Values estimated by a neural network for materials that may not exist

compound, symmetry, case, theory, vacuum work function [eV]
TiSn2, P6/mmm, (10-11) surface, ML-r²SCAN, 4.25
(111)-oriented TiVSn6 surface, P4/mmm, -, ML-r²SCAN+rVV10, 4.24
Na5P3, Cmcm, (010) surface, ML-r²SCAN+rVV10, 2.29
(001)-oriented Cu2Au6Ru surface, P42/mnm, -, ML-r²SCAN, 4.99
(10-17)-oriented ScTa2Mo3Re4 surface, R-3m, -, ML-r²SCAN, 4.11
Fe2Ni5Ga, P4/mmm, (113) surface, ML-r²SCAN, 4.83
(104)-oriented BaNaCa3Al4Au7 surface, P4/mmm, -, ML-r²SCAN, 3.25
Ta3Si2, P4/mbm, (201) surface, ML-r²SCAN, 4.51
(011)-oriented Nd2ReBC surface, Pnma, -, ML-r²SCAN, 2.36
(001)-oriented Ni2Cd3 surface, I4/mmm, -, ML-GGA-PBEsol, 3.84
(11-20)-oriented LaPdTe surface, P-6m2, -, ML-r²SCAN+rVV10, 3.40
(10-10)-oriented ScMg2Ni3 surface, P-3m1, -, ML-r²SCAN, 3.67
(10-13)-oriented Y2CTe surface, P63/mmc, -, ML-r²SCAN, 3.62
(100)-oriented Mn3Si surface, I-4, -, ML-r²SCAN, 4.16
(001)-oriented CdMoPdSe2 surface, P-4m2, -, ML-r²SCAN, 4.42
VCr5Mn6, Cmmm, (201) surface, ML-r²SCAN, 4.21
CsGe6Te8, Im-3, (211) surface, ML-r²SCAN+rVV10, 4.54
(102)-oriented Ba4Ag3Sn surface, Pmm2, -, ML-r²SCAN, 2.49
(112)-oriented Sn2SbSe3 surface, Immm, -, ML-r²SCAN+rVV10, 4.30
(110)-oriented Gd3GaV surface, I-43m, -, ML-r²SCAN, 3.15
(10-14)-oriented Tb2SiTe surface, R-3m, -, ML-r²SCAN, 4.04
(111)-oriented ordered Hf0.5Ti0.5Nb surface, F-43m, -, ML-GGA-PBEsol, 3.58
HfNi5Cu, P-3m1, (0001) surface, ML-r²SCAN, 4.85
(101)-oriented Ti2Mo3Al5 surface, C2/m, -, ML-r²SCAN, 4.44
(11-22)-oriented Sc5ZnGe3 surface, P63/mcm, -, ML-r²SCAN, 3.68
In2Sb4Sn, I4/mmm, (310) surface, ML-r²SCAN, 4.36
(021)-oriented HfTiN surface, Cmmm, -, ML-r²SCAN, 3.89
(010)-oriented Bi6Sb3Te3Se16 surface, P21/c, -, ML-r²SCAN+rVV10, 5.05
(010)-oriented Mn8PdAu3CN3 surface, Pmmn, -, ML-r²SCAN, 4.39
HfPd2In2, Cmcm, (151) surface, ML-GGA-PBEsol, 4.37
V2Ag6C, P-3m1, (01-11) surface, ML-r²SCAN, 4.26
(20-1)-oriented Cr2ZrSb6 surface, C2/m, -, ML-r²SCAN+rVV10, 4.58